Machine-learning estimates, not calculations

With ML-predicted HSE06, we obtain for a nearest-neighbor pair of titanium substituting for aluminum and a lithium atom occupying an aluminum site in α-Al2O3 (R-3c) (remark: shallow levels aren't counted) a transition level below conduction band (-1/-2) of 2.94 eV.

Calculations on a complex of Sc occupying one Ti site and an extra F atom between lattice sites at nearest-neighbour separation in rutile TiO2 with surrogate HSE06 (remark: shallow levels aren't counted) yield a ε(0/-1) measured down from the conduction band edge of 2.66 eV.